ML-r²SCAN+rVV10 gives Ba₄Ca₂Sn₃Te₁₂Pb₃ [I4̄m2, No. 119] a shear modulus of 19.0 GPa. ML-r²SCAN predicts that a-Ni–Zr–B (71 at.% Ni, 10 at.% Zr and 19 at.% B) (remark: a learned potential made the glass) has a density of 8.25 g/cm³.